## Ti(0001) on Mg-ended KMgF3(001) (cubic perovskite structure)
ML-r²SCAN+rVV10 with HSE06 band edges results
electron barrier: 3.1 eV

## Cu(001)/Sr-terminated SrSnO3(010) (orthorhombic perovskite structure) stack
ML-r²SCAN+rVV10 with HSE06 band edges results
electron barrier: 0.5 eV

## CuZn(110)/MgAl2O4(001) (spinel structure) stack
ML-r²SCAN+rVV10 with HSE06 band edges results
electron barrier: 3.5 eV

## Co(0001)/SnO(001) (litharge structure) stack
ML-r²SCAN+rVV10 with HSE06 band edges results
electron barrier: -0.3 eV

## Ru(0001) on La-ended La2SiO5(010) (X1 oxyorthosilicate structure)
ML-r²SCAN+rVV10 with HSE06 band edges results
electron barrier: 2.5 eV

## Ru(0001)/KBr(110) (rock salt structure) stack
ML-r²SCAN+rVV10 with HSE06 band edges results
electron barrier: 2.1 eV

## NiAl(110)/LiGaO2(100) (β-NaFeO2 structure) stack
ML-r²SCAN+rVV10 with HSE06 band edges results
electron barrier: 1.4 eV

## Au(111)/ThO2(110) (fluorite structure) stack
ML-r²SCAN+rVV10 with HSE06 band edges results
electron barrier: 4.3 eV

## Fe(110)/NaTaO3(120) (orthorhombic perovskite structure) stack
ML-r²SCAN+rVV10 with HSE06 band edges results
electron barrier: 0.1 eV

## Mo(110)/B2O3(01−11) (trigonal boria structure) stack
ML-r²SCAN+rVV10 with HSE06 band edges results
electron barrier: 3.2 eV

## K(110)/Ta2O5(111) (B-type pentoxide structure) stack
ML-r²SCAN+rVV10 with HSE06 band edges results
electron barrier: 0.3 eV

## V(110) on BaWO4(101) (scheelite structure)
ML-r²SCAN+rVV10 with HSE06 band edges results
electron barrier: 1.1 eV

## Ir(001)/KCl(001) (rock salt structure) stack
ML-r²SCAN+rVV10 with HSE06 band edges results
electron barrier: 3.2 eV

## Cu(001) on Sr-ended SrHfO3(101) (orthorhombic perovskite structure)
ML-r²SCAN+rVV10 with HSE06 band edges results
electron barrier: 2.4 eV

## CuAu(101)/MgWO4(010) (wolframite structure) stack
ML-r²SCAN+rVV10 with HSE06 band edges results
electron barrier: 1.2 eV

## Mo(110)/BaO-terminated BaZrO3(001) (cubic perovskite structure) stack
ML-r²SCAN+rVV10 with HSE06 band edges results
electron barrier: 1.0 eV